ML-r²SCAN+U gives Hf1 Lu4 Mo4 O21 Th3 (P212121) (calculated at 300 K) a v_median of heat-carrying phonons of 2.70 km s⁻¹. ML-DFT (r2SCAN) gives O2 S1 Te1 Zn4 (I-42m) (calculated at 300 K) a v_median of heat-carrying phonons of 2.39 km s⁻¹. ML-DFT (r2SCAN) gives Gd1 Mg1 S4 Sc1 (Imma) (calculated at 300 K) a v_median of heat-carrying phonons of 2.63 km s⁻¹. ML-r²SCAN+U gives Li8Nb3Si4AgO20 (P-1) (at 300 K) a v_median of heat-carrying phonons of 3.01 km s⁻¹.